# Approximate values from a learned model for known or invented materials (not simulated directly)

Calculations on K2PrCl5 in C2221, No. 20 with ML-r2SCAN and r2SCAN+rVV10 yield an electronic part of the relative permittivity (εel) of 2.8.
Calculations on Cu2SiO5 in P-1, No. 2 with ML-hybrid DFT (HSE06) yield an electronic part of the relative permittivity (εel) of 6.4.